Estimates, from a fitted model

ML-estimated electron affinity [eV]
Cs2BeIn3I9Cl4 | 3.32
CsBi [Pm-3m] | 2.02
Cs0.6Rb0.4Cl | 0.06
Li2In2SnSe6 | 4.71